# Properties predicted by machine learning for known or invented materials (not calculations)

With ML-r2SCAN, we obtain for monoclinic Rb$_{2}$Na$_{3}$P$_{3}$O$_{10}$ in C2/c, #15 a first-order pressure coefficient of the electronic gap of 101 meV/GPa.